Predictions of a model fitted to DFT.

| compound | method | remark | formation energy [eV/atom] |
|---|---|---|---|
| non-crystalline Ge–Si–Sb–Se (19 at.% Ge, 13 at.% Si, 12 at.% Sb and 56 at.% Se) | ML-r²SCAN+D3 | a learned potential made the glass | -0.22 |
| non-crystalline SiScOx (Si:Sc = 68:32) | ML-r2SCAN | a learned potential made the glass | -3.12 |
| amorphous Si57La43 oxide | ML-r2SCAN | a learned potential made the glass | -3.30 |
| non-crystalline AlYTaOx (Al:Y:Ta = 71:20:9) | ML-r2SCAN | a learned potential made the glass | -3.25 |
| non-crystalline As–Sb–Se–S (14 at.% As, 43 at.% Sb, 15 at.% Se and 28 at.% S) | ML-r²SCAN+D3 | a learned potential made the glass | -0.09 |
| non-crystalline GeScOx (Ge:Sc = 86:14) | ML-r2SCAN | a learned potential made the glass | -2.26 |
| non-crystalline AlSiTaOx (Al:Si:Ta = 59:27:14) | ML-r2SCAN | a learned potential made the glass | -3.03 |
| non-crystalline Ga–Si–Sb–Se (6 at.% Ga, 6 at.% Si, 36 at.% Sb and 52 at.% Se) | ML-r²SCAN+D3 | a learned potential made the glass | -0.22 |